Surrogate-model predictions for possibly hypothetical materials (not first-principles results).

* Al2 Bi1 In1 Sb2 (space group Imm2): ML-HSE estimated band gap 1.02 eV
* Ge2 O6 Sb1 (space group P4_2/mnm): ML-HSE estimated band gap 0.00 eV